Estimates, from a fitted model

For each compound: ML-estimated Debye temperature [kelvin]; ML-estimated mean atomic volume [Å³]
S2NiPd: 305 15.65
ScB0.7C0.3Rh3: 397 13.40
Ce3Ti2Ga3Pd5: 207 19.30
Ti8Ru: 363 16.78
Re0.8Al0.2: 346 14.50
In2Pd: 224 20.9
Lu2NiSi8: 450 16.68
As2P3: 266 20.6